Approximate values from a learned model for materials that may not exist.

- MgZnS2 in Pmc21, S migration by the interstitial mechanism, path: the easiest: ML-HSE06 on a learned potential's paths diffusion energy barrier 0.62 eV
- LiBiS2 in #43, sulfur interstitial migration, path: the easiest: ML-r2SCAN+rVV10 on a learned potential's paths diffusion energy barrier 0.37 eV
- Ca3(SO4)3·2H2O in #5, V_{O} migration, ion charge: -2, path: the easiest: ML-HSE06 on a learned potential's paths diffusion energy barrier 0.63 eV
- MgRhP in Pnma, P migration by the vacancy mechanism, path: the easiest: ML-r2SCAN on a learned potential's paths diffusion energy barrier 1.51 eV
- Eu4OCl6 in #186, V_{Cl} migration, ion charge: -1, path: the easiest: ML-HSE06 on a learned potential's paths diffusion energy barrier 0.50 eV
- LiMgAlP2 in P-4m2, Al migration by the vacancy mechanism, charge: 3, path: the easiest: ML-r2SCAN on a learned potential's paths diffusion energy barrier 1.46 eV
- MnTaN2 in #8, V_{N} migration, path: the easiest: ML-r2SCAN on a learned potential's paths diffusion energy barrier 2.00 eV
- La2Sn2O5 in #11, V_{La} migration, ion charge: 3, path: the easiest: ML-HSE06 on a learned potential's paths diffusion energy barrier 1.72 eV
- AcCuSe2 in #14, V_{Se} migration, ion charge: -2, path: the easiest: ML-r2SCAN on a learned potential's paths diffusion energy barrier 1.11 eV
- MoSiO5 in #107, V_{Mo} migration, ion charge: 2, path: the easiest: ML-HSE06 on a learned potential's paths diffusion energy barrier 2.47 eV
- SrGeOS2 in #19, V_{Sr} migration, ion charge: 2, path: the easiest: ML-r2SCAN on a learned potential's paths diffusion energy barrier 0.94 eV
- In5C3 in #164, V_{In} migration, path: the easiest: ML-r2SCAN on a learned potential's paths diffusion energy barrier 0.49 eV
- Ag2CdSiS4 in #31, V_{Ag} migration, ion charge: 1, path: the easiest: ML-r2SCAN on a learned potential's paths diffusion energy barrier 0.50 eV
- Ga2S3 in #167, V_{S} migration, ion charge: -2, path: the easiest: ML-HSE06 on a learned potential's paths diffusion energy barrier 1.04 eV
- MnB in #62, V_{B} migration, path: the easiest: ML-r2SCAN on a learned potential's paths diffusion energy barrier 1.08 eV
- Rb2TiP2 in Ibam, Ti migration by the interstitial mechanism, charge: 3, path: the easiest: ML-r2SCAN on a learned potential's paths diffusion energy barrier 0.80 eV